compound; symmetry; functional; plasma frequency [eV]
Sc₃AlB₄; Pmmm, #47; ML-DFT (r2SCAN); 3.75